Learned estimates of DFT results for possibly hypothetical materials (not simulated directly):

ML-r²SCAN run on Zr5Si3/diamond(100) interface finished: interface energy per unit area = 3.67 J/m2
ML-r²SCAN run on ErAu2 on AlSb(110) finished: interface energy per unit area = 0.45 J/m2